| formula | space group | theory | rms Fermi velocity [×10⁵ m/s] |
|---|---|---|---|
| W9Mo10InCr6Ti5 | P4 | ML-DFT-r2SCAN | 3.9 |
| Bi6SrBa2As6 | P2_1/c | ML-r2SCAN+rVV10 | 4.9 |
| Mg2Rh4NiFe | P4/mmm | ML-DFT-r2SCAN | 5.4 |
| InGaZn2Ag | P2_1/m | ML-DFT-r2SCAN | 11 |
| Mg2Zn5In | Pbam | ML-DFT-r2SCAN | 12 |
| ZrSc4Sb5 | I4/m | ML-r2SCAN+rVV10 | 6.1 |
| Ru12Pr2Sb7 | P-6 | ML-DFT-r2SCAN | 1.8 |
| SnMg23Ce6 | Fm-3m | ML-DFT-r2SCAN | 2.3 |
| Au2Ag5La5 | C2/m | ML-DFT-r2SCAN | 3.3 |
| Al12ZnY4 | Im-3m | ML-DFT-r2SCAN | 5.3 |
| Ga2Al10Zr7Y7 | P4/mmm | ML-DFT-r2SCAN | 2.8 |
| Cu7CoTl16As8 | I4/mmm | ML-DFT-r2SCAN | 4.8 |
| MgNi2 | C2/m | ML-DFT-r2SCAN | 3.2 |
| InRh3Ca2Si4 | P-4m2 | ML-DFT-r2SCAN | 5.4 |
| AuSr2 | R-3m | ML-r2SCAN+rVV10 | 4.7 |
| Ru21Ga10Sc | Pmmn | ML-DFT-r2SCAN | 2.4 |